Surrogate-model predictions

{"formula": "m-hafnium dioxide", "case": "complex formed by potassium at an interstitial site and vanadium at an interstitial site", "xc": "ML-predicted hybrid DFT (HSE06)", "remark": "shallow levels aren't counted", "trap level E_t − E_v (+4/+3) [eV]": 2.34}
{"formula": "alpha-quartz SiO2", "sg": "P3221", "case": "nearest-neighbour pair of Sb substituting for Si and the V_Si defect", "xc": "ML-predicted HSE06", "remark": "shallow levels aren't counted", "E(-1/-3) − E_VBM [eV]": 5.21}